NiAl(110)–SrVO3(110) (cubic perovskite structure) interface; ML-r2SCAN+rVV10 (remark: this method failed a lab check); work of separation: 1.2 J/m²
Nb(110) on WSi-ended W5Si3(110) (W5Si3 structure); ML-r2SCAN+rVV10 (remark: this method failed a lab check); work of separation: 4.7 J/m²
CuPd(110)–Al-ended LiAlO2(101) (γ-LiAlO2 structure) interface; ML-r2SCAN+rVV10 (remark: this method failed a lab check); work of separation: 1.4 J/m²
Cu(001)–Al-ended Ta2AlC(0001) (211 MAX structure) interface; ML-r2SCAN+rVV10 (remark: this method failed a lab check); work of separation: 3.7 J/m²
Ga(010)–RuB2(110) (ruthenium diboride structure) interface; ML-r2SCAN+rVV10 (remark: this method failed a lab check); work of separation: 2.6 J/m²
V(110)–YTaO4(010) (M′-fergusonite structure) interface; ML-r2SCAN+rVV10 (remark: this method failed a lab check); work of separation: 2.1 J/m²
Au(001)–CaF2(110) (fluorite structure) interface; ML-r2SCAN+rVV10 (remark: this method failed a lab check); work of separation: 0.5 J/m²
W(110)–MoC(10−11) (tungsten carbide structure) interface; ML-r2SCAN+rVV10 (remark: this method failed a lab check); work of separation: 4.9 J/m²
Sb(0001)–HfSi2(101) (C49 structure) interface; ML-r2SCAN+rVV10 (remark: this method failed a lab check); work of separation: 0.8 J/m²
Ca(111) on LiTaO3(10−10) (lithium niobate structure); ML-r2SCAN+rVV10 (remark: this method failed a lab check); work of separation: 1.6 J/m²
Sc(0001) on CoSi2(110) (fluorite structure); ML-r2SCAN+rVV10 (remark: this method failed a lab check); work of separation: 4.2 J/m²
Os(0001)–PdSi(111) (MnP structure) interface; ML-r2SCAN+rVV10 (remark: this method failed a lab check); work of separation: 3.8 J/m²